Neural-network predictions for known or invented materials (not calculations).

Q: What does ML-r2SCAN meta-GGA give for NiAl deposited on AlGaAs2 (001)?
A: The specific interface energy γ_i is 1.35 J/m².